Estimates for ideal, clean interfaces

With ML-estimated r²SCAN+rVV10, we obtain for cubic lanthanum(110) deposited on PtSn(10-11) a separation work of 3.39 J/m2. Calculations on vanadium aluminum carbide (0001) deposited on ytterbium(100) with ML-estimated r²SCAN+rVV10 yield a separation work of 2.58 J/m2. Calculations on the scandium(0001)/Ta-terminated tantalum nitride (0001) (ε-TaN type) interface with ML-estimated r²SCAN+rVV10 (remark: this method has passed no lab check, and failed one on pairs that react) yield an ideal work of separation (W_sep) of 4.28 J/m2. With ML-estimated r²SCAN+rVV10, we obtain for NiMnSb(111) deposited on Sr2PdO3(001) (remark: this method failed a lab check: work of separation) a separation work of 2.22 J/m2. Calculations on zirconium digermanide (021) deposited on HfRu(110) with ML-estimated r²SCAN+rVV10 yield a separation work of 3.13 J/m2. Calculations on palladium(110) deposited on magnesium oxide (100) with ML-estimated r²SCAN+rVV10 (remark: this method failed a lab check: work of separation) yield a separation work of 1.14 J/m2. Calculations on Cmcm Sr2Ta2O7(010) on Fd-3m ZnAl2O4(110) with ML-estimated r²SCAN+rVV10 yield a separation work of 1.22 J/m2. Calculations on nickel carbide (01-12) deposited on beryllium(0001) with ML-estimated r²SCAN+rVV10 yield a separation work of 4.07 J/m2. Calculations on LaMg2(110) deposited on YIr2(110) with ML-estimated r²SCAN+rVV10 yield a separation work of 3.68 J/m2. Calculations on the molybdenum(110)/niobium monoxide-type niobium monoxide (110) interface with ML-estimated r²SCAN+rVV10 (remark: this method has passed no lab check, and failed one on pairs that react) yield an ideal work of separation (W_sep) of 3.64 J/m2. Calculations on cobalt distannide (101) deposited on lithium niobite (0001) with ML-estimated r²SCAN+rVV10 (remark: this method failed a lab check: work of separation) yield a separation work of 0.93 J/m2. With ML-estimated r²SCAN+rVV10, we obtain for Im-3m Nb(110) on Pnma TiB(001) a separation work of 4.65 J/m2. With ML-estimated r²SCAN+rVV10, we obtain for ZrRu(100) deposited on YGa2(0001) a separation work of 3.81 J/m2. Calculations on Pbcn W2C(101) on P4/mbm Hf3Si2(100) with ML-estimated r²SCAN+rVV10 yield a separation work of 4.84 J/m2. With ML-estimated r²SCAN+rVV10, we obtain for FeNi3(100) deposited on dimolybdenum boride (001) a separation work of 6 J/m2. Calculations on I41/amd LuVO4(110) on P2/c MgWO4(010) with ML-estimated r²SCAN+rVV10 yield a separation work of 0.55 J/m2. With ML-estimated r²SCAN+rVV10, we obtain for LiGa(111) deposited on MgCu2(111) a separation work of 1.93 J/m2. With ML-estimated r²SCAN+rVV10, we obtain for dimolybdenum nitride (001) deposited on Ni3Sn4(001) a separation work of 2.53 J/m2. Calculations on P-6m2 MoC(10-10) on P-4m2 AlInP2(001) [zincblende (100)] with ML-estimated r²SCAN+rVV10 (remark: this method failed a lab check: work of separation) yield a separation work of 1.5 J/m2. With ML-estimated r²SCAN+rVV10, we obtain for Ti6O(10-10) deposited on MgCu2(100) a separation work of 3.63 J/m2. With ML-estimated r²SCAN+rVV10, we obtain for the lead(001)/Ti-terminated 211 MAX-type Ti2SC(0001) interface (remark: this method has passed no lab check, and failed one on pairs that react) an ideal work of separation (W_sep) of 2.48 J/m2. With ML-estimated r²SCAN+rVV10, we obtain for P6/mmm YSi2(10-11) on P-6m2 MoC(10-10) a separation work of 2.79 J/m2. With ML-estimated r²SCAN+rVV10, we obtain for P42/nmc Nb4O5(100) on R-3 Y6WO12(01-12) (remark: this method failed a lab check: work of separation) a separation work of 2.13 J/m2. Calculations on nickel ditelluride (0001) deposited on trititanium aluminide (0001) with ML-estimated r²SCAN+rVV10 yield a separation work of 2.19 J/m2. With ML-estimated r²SCAN+rVV10, we obtain for C2/m Ni3Sn4(100) on Fm-3m Rh2P(100) a separation work of 3.81 J/m2. With ML-estimated r²SCAN+rVV10, we obtain for Fd-3m HfMo2(100) on P42/mnm GeO2(101) (remark: this method failed a lab check: work of separation) a separation work of 3.92 J/m2. With ML-estimated r²SCAN+rVV10, we obtain for Ti5Al2C3(0001) deposited on holmium monosulfide (100) a separation work of 2.28 J/m2. Calculations on LiGa(111) deposited on bismuth ruthenate (111) with ML-estimated r²SCAN+rVV10 yield a separation work of 1.88 J/m2. With ML-estimated r²SCAN+rVV10, we obtain for FeNi(001) deposited on ZrPtGe(101) a separation work of 3.64 J/m2. Calculations on trivanadium silicide (111) deposited on RbDyO2(0001) with ML-estimated r²SCAN+rVV10 (remark: this method failed a lab check: work of separation) yield a separation work of 0.45 J/m2. Calculations on P42/mnm IrO2(100) on Fm-3m K2O(110) with ML-estimated r²SCAN+rVV10 (remark: this method failed a lab check: work of separation) yield a separation work of 2.09 J/m2. With ML-estimated r²SCAN+rVV10, we obtain for C2/c V2Se9(110) on P-3m1 MgO2H2(0001) a separation work of 0.23 J/m2.